Rough figures, taken from calculations and perturbed at random

polar orthorhombic HfO2, In interstitial, q = +1 by approximate HSE06 -> migration barrier (along [0 0 1]) 1.02 eV